Estimates for ideal, clean interfaces

Ni(111)/SiC(10−10) (4H type) stack; surrogate r2SCAN+rVV10 (remark: this method failed its lab check); work of interfacial separation per unit area: 3.6 J/m^2
Cs2S3(010) on LiCl(100); surrogate r2SCAN+rVV10; interface separation energy: 0.23 J/m^2
P63/mmc Ti(10-11) on R-3m KErS2(0001); surrogate r2SCAN+rVV10 (remark: this method failed a lab check: work of separation); interface separation energy: 0.43 J/m^2
α-W(111) on AlP(111)A; surrogate r2SCAN+rVV10 (remark: this method failed a lab check: work of separation); interface separation energy: 3.61 J/m^2
P6/mmm VB2(10-11) on I4/mmm TiAl3(001); surrogate r2SCAN+rVV10; interface separation energy: 3.85 J/m^2
TaN(11-20) [P-6m2] on Nb5N6(0001); surrogate r2SCAN+rVV10; interface separation energy: 2.63 J/m^2
LaZn(111) on MgV2O6(001); surrogate r2SCAN+rVV10 (remark: this method failed a lab check: work of separation); interface separation energy: 2.26 J/m^2
TaN(11-20) [P-6m2] on Pd4Se(100); surrogate r2SCAN+rVV10; interface separation energy: 4.05 J/m^2